Surrogate-model predictions

According to ML-predicted r2SCAN+rVV10, Fm-3m Ag(100) on P42/mnm SnO2(100) (remark: this method failed a lab check: work of separation) has an interfacial work of separation of 0.94 J m-2.

At the ML-predicted r2SCAN+rVV10 level, Pm-3m TmAu (111) on top of Pa-3 PdAs2 (111) shows an interfacial work of separation of 3.09 J m-2.

According to ML-predicted r2SCAN+rVV10, Pm-3m Ni3Si(100) on I-42d ZnGeP2(100) (remark: this method failed a lab check: work of separation) has an interfacial work of separation of 2.88 J m-2.

According to ML-predicted r2SCAN+rVV10, C2/m Ni3Sn4 (100) on top of P63/mmc Ti2GaN (0001) has an interfacial work of separation of 3.98 J m-2.